{"compound": "YTiCoRu", "space_group": "P4mm, tetragonal", "method": "ML-r2SCAN meta-GGA", "longitudinal sound speed [km/s]": 5.44}
{"compound": "Mg2ZnSbN", "space_group": "P4/mmm, tetragonal", "method": "ML-r2SCAN meta-GGA", "longitudinal sound speed [km/s]": 5.63}
{"compound": "SrGa4In", "space_group": "F-43m, cubic", "method": "ML-r2SCAN meta-GGA", "longitudinal sound speed [km/s]": 3.27}
{"compound": "La4Ge2In", "space_group": "I-42d, tetragonal", "method": "ML-r2SCAN meta-GGA", "longitudinal sound speed [km/s]": 3.49}
{"compound": "Pt7Ag2", "space_group": "P4_1, tetragonal", "method": "ML-r2SCAN meta-GGA", "longitudinal sound speed [km/s]": 4.03}
{"compound": "Y2Rh3CuP4", "space_group": "P-4m2", "method": "ML-r2SCAN meta-GGA", "longitudinal sound speed [km/s]": 5.66}
{"compound": "BaCa2NiF8", "space_group": "P-1, triclinic", "method": "ML-r2SCAN meta-GGA", "longitudinal sound speed [km/s]": 4.95}
{"compound": "MnSnWO6", "space_group": "P-31c, trigonal", "method": "ML-r2SCAN+U", "longitudinal sound speed [km/s]": 5.45}
{"compound": "Gd2CoGeO6", "space_group": "P2_1/c, monoclinic", "method": "ML-r2SCAN+U", "longitudinal sound speed [km/s]": 6.11}
{"compound": "CaLaPt2S2", "space_group": "P-3m1, trigonal", "method": "ML-r2SCAN meta-GGA", "longitudinal sound speed [km/s]": 4.10}
{"compound": "MgB4O6F2", "space_group": "P-1, triclinic", "method": "ML-r2SCAN meta-GGA", "longitudinal sound speed [km/s]": 5.82}
{"compound": "C17H19IrOS", "space_group": "P-1, triclinic", "method": "ML-r2SCAN+rVV10", "longitudinal sound speed [km/s]": 2.92}